Learned estimates of DFT results for real and hypothetical materials (not calculations):

compound; functional; remark; static dielectric constant
amorphous Zn33In32Ta20Ga15 oxide; ML-r2SCAN meta-GGA; a learned potential made the glass; 16.0
a-Si0.303B0.169N0.528:H (11 at.% H, density 1.725 g/cm³); ML-r2SCAN meta-GGA; a learned potential made the glass; 4.96
amorphous In53Hf29Sb18 oxide; ML-r2SCAN meta-GGA; a learned potential made the glass; 16.5
amorphous Al55Te45; ML-r2SCAN meta-GGA; a learned potential made the glass; 12.6
amorphous Al45Sc41Bi14 oxide; ML-r2SCAN meta-GGA; a learned potential made the glass; 15.7
a-Zr-Si-O (cation ratio Zr:Si = 66:34); ML-r2SCAN meta-GGA; a learned potential made the glass; 14.7
amorphous lanthanum silicon aluminum oxide (La0.44Si0.42Al0.14O1.71); ML-r2SCAN meta-GGA; a learned potential made the glass; 13.3
amorphous silicon lanthanum boron phosphorus oxide (Si0.46La0.27B0.15P0.12O1.85); ML-r2SCAN meta-GGA; a learned potential made the glass; 8.6
a-InSiON (32.6 at.% In, 10.9 at.% Si, 28.3 at.% O and 28.3 at.% N); ML-r2SCAN meta-GGA; a learned potential made the glass; 17.3
a-Te-Ga-Ge (13 at.% Ga and 7 at.% Ge, balance Te); ML-r2SCAN meta-GGA; a learned potential made the glass; 28.7
amorphous Si64Al36 oxynitride with 34% N; ML-r2SCAN meta-GGA; a learned potential made the glass; 6.97
amorphous Hf44Co33Zr23 oxynitride with 42% N; ML-r2SCAN meta-GGA; a learned potential made the glass; 23.6
amorphous silicon barium aluminum oxide (Si0.63Ba0.32Al0.05O1.655); ML-r2SCAN meta-GGA; a learned potential made the glass; 8.2
a-S-P-Zn (27 at.% P and 3 at.% Zn, balance S); ML-r2SCAN meta-GGA; a learned potential made the glass; 6.63
a-HfTeNbON (12.9 at.% Hf, 11.5 at.% Te, 10.5 at.% Nb, 44.9 at.% O and 20.2 at.% N); ML-r2SCAN meta-GGA; a learned potential made the glass; 23.3
amorphous As55C45 at 2.380 g/cm³; ML-r2SCAN meta-GGA; a learned potential made the glass; 15.0